# Approximate values from a learned model for known or invented materials (not simulated directly)

## InxGa1−xAs (x = 0.5)/ZnS1−xOx (x = 0.3125) heterostructure, strained to InP (001)
ML-HSE06+SOC results
estimated E_g(In0.5Ga0.5As): 0.66 eV